Formula & Theory & Remark & Electron barrier from the first layer into the second [eV] \\
\hline
interface of In₀.₆₈₇₅Ga₀.₃₁₂₅As₀.₆₂₅P₀.₃₇₅ with Al₀.₅₆₂₅Ga₀.₄₃₇₅As₀.₈₁₂₅Sb₀.₁₈₇₅, (001) orientation, at the in-plane lattice constant of InP & ML-HSE06+SOC & this method failed a lab check & 0.72 \\